Surrogate-model predictions

Compound, Functional, Remark, Result
B2 TbMg(110) on anti-ThCr2Si2-type Gd2BiO2(103), ML-predicted r²SCAN+rVV10, -, interface separation energy 1.4 J/m^2
fcc Ni(110) on cubic CaO(100), ML-predicted r²SCAN+rVV10, this method failed a lab check: work of separation, interface separation energy 1 J/m^2
P21212 Pd7Se4(010) on P63/mmc Pt2Si3(0001), ML-predicted r²SCAN+rVV10, -, interface separation energy 2.5 J/m^2
cubic DyH2(110) on rhombohedral KDyS2(10-14), ML-predicted r²SCAN+rVV10, this method failed a lab check: work of separation, interface separation energy 0.9 J/m^2
Fm-3m Rh(111) on Pbcn Mo2C(101), ML-predicted r²SCAN+rVV10, -, interface separation energy 4.6 J/m^2
Pm-3m YPt3(111) on Pm-3m MgPd(111), ML-predicted r²SCAN+rVV10, -, interface separation energy 2.8 J/m^2
cubic PbS(100) on orthorhombic SrSi6N8(100), ML-predicted r²SCAN+rVV10, -, interface separation energy 1.3 J/m^2
MoSi2-type TaNi2(112) on hexagonal MoS2(0001), ML-predicted r²SCAN+rVV10, this method failed a lab check: work of separation, interface separation energy 1.4 J/m^2
tetragonal MnPd(110) on 1T-PdTe2(0001), ML-predicted r²SCAN+rVV10, -, interface separation energy 1.8 J/m^2
cubic Fe(111) on tetragonal TaAs(001), ML-predicted r²SCAN+rVV10, -, interface separation energy 4.8 J/m^2
orthorhombic SrSn(001) on monoclinic ScTaO4(010), ML-predicted r²SCAN+rVV10, this method failed a lab check: work of separation, interface separation energy 0.7 J/m^2
Pb(111)–Si3N4(0001) (β-silicon nitride structure) interface, ML-predicted r²SCAN+rVV10, this method failed its lab check, work of interfacial separation per unit area 0.7 J/m^2
body-centered tetragonal In(110) on hexagonal Tm(10-10), ML-predicted r²SCAN+rVV10, -, interface separation energy 2.5 J/m^2
cubic Nb3Sn(111) on Td-TaIrTe4(001), ML-predicted r²SCAN+rVV10, -, interface separation energy 1.6 J/m^2
hexagonal BeO(10-10) on rhombohedral TlBiS2(10-14), ML-predicted r²SCAN+rVV10, -, interface separation energy 0.8 J/m^2
P42/mnm RuO2(110) on P63mc ZnO(0001)A, ML-predicted r²SCAN+rVV10, this method failed a lab check: work of separation, interface separation energy 1.9 J/m^2
monoclinic TaSb2(10-1) on α2-Ti3Al(10-10), ML-predicted r²SCAN+rVV10, -, interface separation energy 2.8 J/m^2
hexagonal PtSn(10-10) on rhombohedral BiFeO3(11-20), ML-predicted r²SCAN+rVV10, this method failed a lab check: work of separation, interface separation energy 1.6 J/m^2
orthorhombic CaTi2O4(001) on cubic CaO(100), ML-predicted r²SCAN+rVV10, this method failed a lab check: work of separation, interface separation energy 0.9 J/m^2
hexagonal NiAs(10-10) on rhombohedral CaSnF6(01-12), ML-predicted r²SCAN+rVV10, this method failed a lab check: work of separation, interface separation energy 0.3 J/m^2
P4/nmm ZrSiS(001) on Pnma NdBO3(101), ML-predicted r²SCAN+rVV10, this method failed a lab check: work of separation, interface separation energy 0.5 J/m^2
tetragonal CuGaS2(101) on half-Heusler LiZnP(110), ML-predicted r²SCAN+rVV10, -, interface separation energy 1 J/m^2
cubic LuMg(110) on orthorhombic ZnGeN2(100), ML-predicted r²SCAN+rVV10, this method failed a lab check: work of separation, interface separation energy 3.3 J/m^2
Pnnm InS(010) on Fm-3m Li2S(111), ML-predicted r²SCAN+rVV10, -, interface separation energy 0.4 J/m^2